Approximate values: calculated results with some random noise added.

Note that the approximate HSE06 hybrid DFT migration barrier (along [0 0 1]) for Cr migration by the interstitial mechanism in ZrSiO4 (I41/amd, zircon-type, charge +3, unpaired electrons: 3) is about 1.56 eV.
In this work, the binding energy (positive if they attract) (between neutral defects) for a vacancy of Ge next to interstitial H in rutile GeO2 (P42/mnm) (remark: the host may rearrange around v_Ge–H_i(0); v_Ge–H_i can rearrange into a lower defect; v_Ge(0) can rearrange into a lower defect; the host may rearrange around v_Ge(0); v_Ge can rearrange into a lower defect) at the approximate HSE06 hybrid DFT level is 4.35 eV.
Note on Hf on Zr's site next to La on Zr's site in monoclinic ZrO2 (P21/c) (remark: the host may rearrange around Hf_Zr–La_Zr(+1); the host may rearrange around La_Zr(+1)): binding energy (positive if they attract) (Hf_Zr(0) + La_Zr(+1) → Hf_Zr–La_Zr(+1)) with approximate PBE0 is -0.17 eV.
In the case of a substitutional carbon impurity at the amorphous-Ti0.33Si0.67-on-Si contact (sample 3, atomic plane 1, Si site 2, first shell of 1 Ti and 4 Si), the shift of the electron barrier from approximate r2SCAN (VASP, relaxed) is 0.1 eV.
What does approximate r2SCAN meta-GGA give for the unrelaxed work of separation of a crystalline WAlN2/amorphous HfO2 stack, with 4.5 O/nm² at the interface (remark: a learned potential made the glass)? 5.01 J/m².
The short answer is that the approximate r2SCAN meta-GGA top of the highest hop in which the guest moves for vacancy-assisted diffusion of substitutional Ni on Cd sites in cubic cadmium(II) telluride (F-43m, No. 216, zinc-blende, q=-2, unpaired electrons: 2) is about 1.13 eV.
